Please note that all values here are machine-learned estimates of the indicated method's results, not actual calculations or measurements. Some random noise has been added.

The table lists the ML-HSE06 binding energy (drop in energy from two distant neutral defects to one neutral pair) for C occupying one O site and an interstitial Fe atom on neighbouring sites in HfO2 (P21/c) as 5.2 eV.
The entry for Cu3Au(111) bonded to TiSi2(111) (C49 structure) with 10.9 atoms of F per square nanometre in between (remark: not checked against measurements) records the ML-r2SCAN relaxed interfacial work of separation as 0.27 J/m2.
Going by ML-r2SCAN, the relaxed interfacial work of separation for Co(0001) on TiO2(101) (rutile structure) with H at an areal density of 13.3 nm^-2 between them (remark: not checked against measurements) should be 0.20 J/m².
Modelling Te at a site normally held by Ge sitting between the Pd5In3 (relaxed from COD 1539292) film and the Ge(001) surface (remark: an idealized interface) with ML-r2SCAN, one finds that the dopant segregation energy (positive if the dopant prefers the semiconductor interior to every interface site) is about -2.2 eV.
The segregation energy for the CuGa2/Si(111) interface with As substituting for Si (remark: an idealized interface), according to ML-r2SCAN, is about -1.3 eV.
The ML-r2SCAN+rVV10 prediction for the relaxed work of adhesion of an overlayer of Ru(0001) on MnP-type IrSi(011) with 9.0e14 N atoms per square centimetre at the buried interface (remark: this method has passed no lab check, and failed one on pairs that react) is 2.2 J/m2.
The association energy (energy released on pairing, with all species neutral) that ML-HSE06 assigns to the 1NN complex of interstitial Hf with Ba on the Si sublattice in SiGe (F-43m) is about 2.5 eV.
The ML-r2SCAN number for the work of separation (relaxed separated slabs minus the joined interface, per unit area, with the impurity on its preferred side) of a layer of Ta(110) on a substrate of ZrO2(001) (tetragonal zirconia structure) with 11.6 atoms of S per square nanometre sandwiched between them (remark: not checked against measurements) is 0.1 J/m².
With the ML-r2SCAN+rVV10 functional, the film-substrate work of separation (including relaxation, with the impurity remaining on the surface where it is more stable) for Ru(0001) bonded to Si-ended X1 oxyorthosilicate-type La2SiO5(010) with 1.6e14 S atoms per square centimetre in between (remark: this method failed a lab check: a work of adhesion's change between two substrates) works out to 0.95 J/m2.
